A fitted model's guesses for materials that may not exist

[ML-r2SCAN+rVV10 with HSE06 band edges] fcc Rh (100)/orthorhombic MgSiN2 (100) (remark: this method failed a lab check): electron barrier = 3.32 eV
[ML-r2SCAN+rVV10 with HSE06 band edges] monoclinic ZrTe3 (001)/cubic Si (100) (remark: this method failed a lab check): electron barrier = 0.54 eV